1. Mg15Y48CrN16 (Fmm2): ML-r2SCAN absolute spin polarisation at the Fermi level 4.8 %
2. PtCuGaAlTi$_4$ (#10): ML-r2SCAN absolute spin polarisation at the Fermi level 0.5 %
3. PtNi$_2$V$_2$ (#71): ML-r2SCAN absolute spin polarisation at the Fermi level 0.1 %
4. Al$_2$Cu$_3$La$_3$ (#25): ML-r2SCAN absolute spin polarisation at the Fermi level 4.0 %